the interface of AlPSb (Sb fraction 0.0625) with AlAsP (P fraction 0.0625), strained to GaP (001) was studied in ML-HSE06 + SOC (remark: this method failed a lab check), where its ΔEv (AlP0.9375Sb0.0625 relative to AlAs0.9375P0.0625) equals -0.27 eV.
the interface of SiGe (Ge fraction 0.59375) with SiGe (Ge fraction 0.625), strained to Si0.5Ge0.5 (001) was studied in ML-HSE06 + SOC (remark: this method failed a lab check), where its ΔEv (Si0.40625Ge0.59375 relative to Si0.375Ge0.625) equals -0.03 eV.
Within ML-HSE06 + SOC, the interface of SiGe (Ge fraction 0.625) with SiGe (Ge fraction 0.90625), strained to Ge (001) (remark: this method failed a lab check) is found to have a ΔEv (Si0.375Ge0.625 relative to Si0.09375Ge0.90625) of -0.16 eV.
the interface of Al0.25Ga0.75As0.9375P0.0625 with ZnMgSe (Zn fraction 0.9375), strained to Si0.375Ge0.625 (001) was studied in ML-HSE06 + SOC (remark: this method failed a lab check), where its ΔEv (Al0.25Ga0.75As0.9375P0.0625 relative to Zn0.9375Mg0.0625Se) equals 0.82 eV.
InAs/Al0.25Ga0.75As on GaAs(001) was studied in ML-HSE06 + SOC (remark: this method failed a lab check), where its ΔEv (InAs relative to Al0.25Ga0.75As) equals 0.49 eV.
the interface of SiGe (Ge fraction 0.03125) with SiGe (Ge fraction 0.875), strained to GaAs (110) was studied in ML-HSE06 + SOC (remark: this method failed a lab check), where its ΔEv (Si0.96875Ge0.03125 relative to Si0.125Ge0.875) equals -0.49 eV.
the interface of AlAsSb (Sb fraction 0.1875) with AlP, strained to In0.5Al0.5As (001) was studied in ML-HSE06 + SOC (remark: this method failed a lab check), where its ΔEv (AlAs0.8125Sb0.1875 relative to AlP) equals 0.42 eV.
the interface of SiGe (Ge fraction 0.3125) with SiGe (Ge fraction 0.8125), strained to Ge (001) was studied in ML-HSE06 + SOC (remark: this method failed a lab check), where its ΔEv (Si0.6875Ge0.3125 relative to Si0.1875Ge0.8125) equals -0.26 eV.